# Machine-learning estimates for materials that may not exist (not simulated directly)

[ML-r2SCAN] non-crystalline As17Se67S16 (remark: a learned potential made the glass): dielectric constant κ (static) = 8.5
[ML-r2SCAN] amorphous Si62B32Al6 oxide (remark: a learned potential made the glass): dielectric constant κ (static) = 3.75
[ML-r2SCAN] non-crystalline 76.5SiO2·21.4GeO2·2Ta2O5 (remark: a learned potential made the glass): dielectric constant κ (static) = 4.40
[ML-r2SCAN] amorphous Sn54In38Mg8 oxide (remark: a learned potential made the glass): dielectric constant κ (static) = 15.0